All values below are estimates from a machine-learned model of what the named method would give, not calculations or measurements. Some random noise has been added.

For the work of separation after relaxation for LaOBr(001) (matlockite structure) covered first with 9.7 atoms of Cl per square nanometre and then with Cr(110) (remark: this method failed a lab check: a work of adhesion's change between two substrates), the ML-r2SCAN+rVV10 value is about 0.21 J/m2.
The ML-HSE06 data give the neutral-interstitial binding energy for one Na atom in an interstitial position trapped by the dopant-decorated vacancy As3V in silicon as 2.60 eV.
The ML-HSE06 value of the pair dissociation energy (energy needed to split the neutral pair into isolated neutral defects) for a defect pair in bixbyite Sc2O3 with a vacancy on the Sc sublattice next to a single C interstitial is 6.5 eV.
Note that the ML-HSE06 binding energy of the added interstitial for O at an interstitial site added to a complex of one vacancy and one C on adjoining lattice sites in Ge (Fd-3m) (remark: all defects neutral) is 2.01 eV.
The pair binding energy that ML-HSE06 assigns to a single C interstitial and substitutional Zr on the Sr site side by side in tetragonal SrTiO3 (remark: all defects neutral) is 3.8 eV.
For the nearest-neighbour configuration of a single Li interstitial and Te at a site normally held by As in BAs, ML-HSE06 gives the defect binding energy (pair and separate parts all uncharged, positive means bound) as 0.9 eV.
[ML-HSE06] The binding energy (drop in energy from two distant neutral defects to one neutral pair) for one Ag atom in an interstitial position adjacent to interstitial Al in InGaAs2 is 0.4 eV.
With exchange and correlation described by ML-r2SCAN, the interfacial work of separation for Cu(111) on Ti-ended Mn5Si3-type Ti5Si3(10-11) with N at an areal density of 9.8 nm^-2 between them (remark: not checked against measurements) is 1.6 J/m².
Based on ML-HSE06, the binding energy of the added interstitial for a vacancy whose nearest neighbours include four C in Si with the O_i defect attached (remark: all defects neutral) is estimated at 0.3 eV.
We report the ML-r2SCAN solute segregation energy (energy with the dopant at its preferred interface site less that with it in the semiconductor) for one C atom in place of a host Si atom placed at the Hf3Si2-on-Si(001) interface (remark: an idealized interface) as -0.8 eV.
For the work of separation of a film of Ag(001) on fluorite-type CaF2(111) with 5.6e14 Cl atoms per square centimetre at the interface (remark: this method failed a lab check: a work of adhesion's change between two substrates), ML-r2SCAN+rVV10 yields 0.5 J/m².
